ML-r²SCAN+rVV10 gives amorphous Ge47Ni36Ta17 oxide (remark: a learned potential made the glass) a density of 5.3 g cm⁻³. ML-r²SCAN+rVV10 gives amorphous Y40Ga10Se50 (remark: a learned potential made the glass) a density of 5.1 g cm⁻³. ML-r²SCAN+rVV10 gives amorphous Ga46Ge23S31 (remark: a learned potential made the glass) a density of 4.4 g cm⁻³. ML-r²SCAN+rVV10 gives amorphous W0.71Ti0.29O2.71 (remark: a learned potential made the glass) a density of 5.1 g cm⁻³. ML-r²SCAN+rVV10 predicts that amorphous Ta0.41Ti0.29Zr0.2W0.1O2.305 (remark: a learned potential made the glass) has a density of 6.2 g cm⁻³. ML-r²SCAN+rVV10 predicts that amorphous Zr0.21Si0.29Te0.42S0.08 (remark: a learned potential made the glass) has a density of 4.6 g cm⁻³. ML-r²SCAN+rVV10 predicts that amorphous Ge0.46Si0.17Sb0.37 (remark: a learned potential made the glass) has a density of 5.3 g cm⁻³. ML-r²SCAN+rVV10 gives amorphous In0.93Mg0.04Pb0.03O1.47 (remark: a learned potential made the glass) a density of 6.8 g cm⁻³.